Formula & Symmetry & System & Functional & Surface formation energy [J/m2] \\
\hline
As4Se3(013) slab & Pnma & - & ML-r²SCAN+rVV10 & 0.18 \\
calcium yttrium iron arsenide Ca2YFe6As6 & I4/mmm & (114) slab & ML-r²SCAN+rVV10 & 0.98 \\
intermetallic Rb6Ag16Ni(111) slab & Im-3m & - & ML-DFT-r2SCAN & 0.41 \\
P4S5O5 & P-3c1 & (11-22) surface & ML-r²SCAN+rVV10 & 0.15 \\
barium calcium antimonide BaCa2Sb2 & P-3m1 & (0001) slab & ML-r²SCAN+rVV10 & 0.57 \\
lanthanum actinium copper oxide La3AcCu2O8 & P4mm & (001) slab & ML-DFT-r2SCAN & 1.02 \\
intermetallic Sr3RhZn2(310) slab & Pnma & - & ML-r²SCAN+rVV10 & 0.63 \\
SiMo4Ag & F-43m & (210) surface & ML-r²SCAN+rVV10 & 2.71 \\